| Compound | Symmetry | System | Method | Remark | Result |
|---|---|---|---|---|---|
| LiUSiO5 | C2/c | (111) surface | an ML model of the study of adsorption in HSE06 (starting from r2SCAN's structures) | - | DFT-HSE06 adsorption energy of atomic hydrogen -0.53 eV |
| Ba2SrRuH6O | R-3 | temp. 300 K | ML-r2SCAN+U | - | κ_lat without phonon-isotope scattering 3.3 W/(m·K) |
| TiNb8CoNi2 | I4/mmm | - | ML-r2SCANh | - | formation energy from the elements -0.08 eV atom⁻¹ |
| amorphous HfO2-Lu2O3-ZrO2-Ta2O5 (molar ratio 70.9:9.1:14.9:5.1) | - | - | ML-r2SCAN+rVV10 | a learned potential made the glass | energy of formation -3.68 eV atom⁻¹ |
| BaMn(CO3)F2 | P2_1 | - | ML-r2SCAN+U | - | formation energy from the elements -2.73 eV atom⁻¹ |
| MoCr2Tc2 | Cmcm | - | ML-DFT (PBEsol) | - | G-modulus 128 GPa |
| Au2SnS2 | P2_1/c | (211) surface plane | ML-DFT (r2SCAN) | - | surface energy per unit area 0.26 J m-2 |
| Li3Sn4Rh2F24 | P6mm | temp. 300 K | ML-DFT (r2SCAN) | - | κ_lat without phonon-isotope scattering 1.60 W/(m·K) |